# Properties predicted by machine learning for real and hypothetical materials (not simulated directly)

With ML-DFT-r2SCAN, we obtain for Tm3Cu3Sb4 (I-43d) a hole eff. mass of 0.91 m_0.
With ML-r2SCAN, quasi-harmonic to first order, we obtain for Si4Ni3P2O15 (P-1) an αV/3 at 300 K (r2SCAN) of 5.8 ×10⁻⁶ K⁻¹.
With ML-DFT-r2SCAN, we obtain for Sr3AlAs3 (P4/mmm) (temperature: 300) a mean κ_lat at 300 K with no phonon–isotope scattering (r2SCAN phonon BTE) of 2.41 W/m-K.
Calculations on amorphous Al20Ca5Sb3Y72 with ML-r2SCAN with HSE06's shift (remark: a learned potential made the glass; this method failed a lab check) yield a predicted optical gap E_opt from Tauc extrapolation of 2.29 eV.